Machine-learning estimates, not calculations

Q: What does estimated r2SCAN+rVV10 give for Fm-3m Rh2P(110) on P4/mcc NbTe4(110)?
A: The interface separation energy is 1.37 J/m2.

Task: estimate the estimated r2SCAN+rVV10 result for I4/mmm Bi2O2Se(103) on Cmcm AgCuS(010).
Answer: interface separation energy 0.5 J/m2

Q: What does estimated r2SCAN+rVV10 give for a film of Co<sub>2</sub>B(101) on NaF(100) (remark: this method failed a lab check: work of separation)?
A: The interface separation energy is 0.79 J/m2.

Task: estimate the estimated r2SCAN+rVV10 result for P6/mmm ScB2(0001) on P6/mmm YSi2(11-20).
Answer: interface separation energy 3.28 J/m2

Task: estimate the estimated r2SCAN+rVV10 result for a film of Ag(110) on Cu<sub>6</sub>Sn<sub>5</sub>(001).
Answer: interface separation energy 1.91 J/m2

Task: estimate the estimated r2SCAN+rVV10 result for a film of SiC(111)B [F-43m] on KCuO<sub>2</sub>(010).
Answer: interface separation energy 1.04 J/m2

Q: What does estimated r2SCAN+rVV10 give for a film of PtGe(011) on Ba<sub>2</sub>NF(0001) (remark: this method failed a lab check: work of separation)?
A: The interface separation energy is 0.85 J/m2.

Task: estimate the estimated r2SCAN+rVV10 result for a film of LaRu<sub>2</sub>(100) on Nb<sub>4</sub>AlC<sub>3</sub>(0001).
Answer: interface separation energy 3.9 J/m2

Task: estimate the estimated r2SCAN+rVV10 result for a film of LaBr<sub>3</sub>(10-10) on RbHoSe<sub>2</sub>(10-14).
Answer: interface separation energy 0.37 J/m2

Q: What does estimated r2SCAN+rVV10 give for Pnma GeS(001) on Fm-3m Cs2PbCl6(100)?
A: The interface separation energy is 0.19 J/m2.

Q: What does estimated r2SCAN+rVV10 give for a film of TbZn(100) on MgB<sub>9</sub>N(10-11) (remark: this method failed a lab check: work of separation)?
A: The interface separation energy is 3.5 J/m2.

Task: estimate the estimated r2SCAN+rVV10 result for Pm-3m YbHg(100) on I4/mmm Y2BiO2(001).
Answer: interface separation energy 2.22 J/m2

Q: What does estimated r2SCAN+rVV10 give for a film of TaSb<sub>2</sub>(10-1) on ThNi<sub>2</sub>(0001)?
A: The interface separation energy is 2.55 J/m2.

Q: What does estimated r2SCAN+rVV10 give for Fm-3m Co(111) on R-3m B13C2(0001)?
A: The interface separation energy is 4.11 J/m2.

Q: What does estimated r2SCAN+rVV10 give for Pm-3m TaIr3(100) on R-3m CdCN2(01-12) (remark: this method failed a lab check: work of separation)?
A: The interface separation energy is 1.82 J/m2.

Task: estimate the estimated r2SCAN+rVV10 result for a film of ZrSe<sub>2</sub>(0001) on CuAlS<sub>2</sub>(110).
Answer: interface separation energy 0.22 J/m2